## two-layer Sb$_{2}$S$_{2}$O slab
ML-r2SCAN+rVV10 results
remark: this method failed a lab check
separation work: 0.35 J m-2